Crystal; Space group; Case; Theory; Lattice thermal conductivity (c) [W/(m K)]
Ba2Zn2O2TeS; P3m1, no. 156; temperature: 300 K; ML-r2SCAN; 1.81
Bi2MgHfO6; R3; at 300 K; ML-r2SCAN; 2.83
CsTlZn2O3; P4_2/mnm, no. 136; temperature: 300 K; ML-r2SCAN; 1.08
ordered BaTe0.25S0.75; Cmmm, no. 65; temperature: 300 K; ML-r2SCAN+rVV10; 3.38
Ba3Ge6O9As4; P3, no. 143; temperature: 300 K; ML-r2SCAN; 0.86
ScPuO4; R-3m, no. 166; temperature: 300 K; ML-r2SCAN+U; 10.1
NdCoO3 (neodymium cobalt oxide); Pnma, no. 62; temperature: 300 K; ML-r2SCAN+U; 8.0
Co3BO6; Pnma, no. 62; temperature: 300 K; ML-r2SCAN+U; 47